GdB$_2$/AlN(000$\bar{1}$) metal-semiconductor junction
functional: ML-DFT-r2SCAN
interface energy: 1.6 J m-2

TiCr$_2$/CdS(000$\bar{1}$) metal-semiconductor junction
functional: ML-DFT-r2SCAN
interface energy: -0.3 J m-2

MgY on Si(001)
functional: ML-DFT-r2SCAN
interface energy: -0.7 J m-2

WGe$_2$/Ge(110) metal-semiconductor junction
functional: ML-DFT-r2SCAN
interface energy: 1.2 J m-2

GdB$_2$/InP(100) metal-semiconductor junction
functional: ML-DFT-r2SCAN
interface energy: -0.3 J m-2

ScCu on SiGe(110)
functional: ML-DFT-r2SCAN
interface energy: -0.8 J m-2

NiAs/GaP(100) metal-semiconductor junction
functional: ML-DFT-r2SCAN
interface energy: 0.9 J m-2

Co2Si on c-BN(110)
functional: ML-DFT-r2SCAN
interface energy: 4.0 J m-2

NbH$_2$/c-BN(001) metal-semiconductor junction
functional: ML-DFT-r2SCAN
interface energy: 3.3 J m-2

Hf2Pd on InGaP2(001)
functional: ML-DFT-r2SCAN
interface energy: -0.2 J m-2

Y3Au2 on Cd2SeTe(001)
functional: ML-DFT-r2SCAN
interface energy: -1.5 J m-2

La$_3$Se$_4$/c-BN(110) metal-semiconductor junction
functional: ML-DFT-r2SCAN
interface energy: 3.2 J m-2

Ag$_3$Sn/GaP(100) metal-semiconductor junction
functional: ML-DFT-r2SCAN
interface energy: 0.8 J m-2

LaGe on Ge(111)
functional: ML-DFT-r2SCAN
interface energy: 0.4 J m-2

ZrGa2 on Si(001), with segregated Sb
functional: ML-DFT-r2SCAN
interface energy: 1.0 J m-2

YNi/Si(110) metal-semiconductor junction
functional: ML-DFT-r2SCAN
interface energy: -0.9 J m-2

IrSn/ZnO(000$\bar{1}$) metal-semiconductor junction
functional: ML-DFT-r2SCAN
interface energy: 1.1 J m-2

ScCu on GaAs(110)
functional: ML-DFT-r2SCAN
interface energy: -1.1 J m-2

Mo$_2$B/diamond(100) metal-semiconductor junction
functional: ML-DFT-r2SCAN
interface energy: 4.3 J m-2

Mo2B on Si(110), with segregated O
functional: ML-DFT-r2SCAN
interface energy: 0.1 J m-2

Rh$_3$Te$_2$/6H-SiC(0001) metal-semiconductor junction
functional: ML-DFT-r2SCAN
interface energy: 0.7 J m-2

Re$_3$B/GaSb(100) metal-semiconductor junction
functional: ML-DFT-r2SCAN
interface energy: 1.7 J m-2

Ag3Sn on diamond(111)
functional: ML-DFT-r2SCAN
interface energy: 3.9 J m-2

ScSn$_2$/ZnO(10$\bar{1}$0) metal-semiconductor junction
functional: ML-DFT-r2SCAN
interface energy: -2.6 J m-2